| compound | space group | case | theory | result |
|---|---|---|---|---|
| zinc scandium nitride Zn₆Sc₅N₉ | R-3, no. 148 | temperature: 300 | ML-DFT-r2SCAN | average LTC at 300 K excluding isotope scattering, from r2SCAN Boltzmann transport calculations 4 W/(m K) |
| Ag(111) deposited on CaTiO₃(100) | - | - | ML-r2SCAN+rVV10 with HSE06 band edges | Ec − EF at the interface 0.3 eV |